Within ML-r2SCAN+rVV10 with HSE06 band edges, TiAl(101) on LaPO4(010) (monazite structure) is found to have a φBn of 2.77 eV. Within an ML model of a calculation of effective masses (r2SCAN on HSE06's structure, without spin-orbit coupling), Na₂TbTh₅O₁₁N (No. 11) is found to have an average hole effective mass of 3.3 m0. Within ML-r²SCAN, the (100) surface of Cu2Hg3B2PbO8 (Pmn21) is found to have a valence band maximum below the vacuum level of 5.53 eV. Within ML-r²SCAN, Ba₃BeO₃(O₂) (No. 4) (remark: without LO-TO splitting) is found to have a highest optical phonon frequency at Γ of 1027 cm-1. Within ML-DD-r2SCANH, Y₂O₂S (No. 194) is found to have a predicted band gap of 4.68 eV. Within ML-r²SCAN, largely disordered NiTa on amorphous HfO2 with 2 O/nm² between them (remark: a learned potential made the glass; this method failed a lab check) is found to have an effective work function of 4.03 eV. Cs₂Mg₂PdAu₂S₆ (No. 62) was studied in ML-r²SCAN, where its predicted band gap equals 1.38 eV. Within ML-r2SCAN+U+rVV10, the K₂TiHF₇ (101̄) surface (No. 11) is found to have a valence band maximum below the vacuum level of 8.98 eV. Within ML-r2SCAN+rVV10 with HSE06 band edges, the c-BN(110)/cubic Cs₂TeCl₆(111) interface is found to have a valence-band edge of the film above that of the substrate of -0.90 eV. tetragonal ZrSiSe(001)/fcc Cu(110) was studied in ML-r2SCAN+rVV10 (remark: this method failed a lab check), where its ideal work of separation equals 1.30 J/m². the AuGa₂–H-terminated diamond(110) interface was studied in ML-r²SCAN, where its γ_int equals -0.20 J/m². Within ML-r²SCAN, Na₅Nd₄Sn₄O₁₆F (No. 82) is found to have a hole mass of 6.6 m0.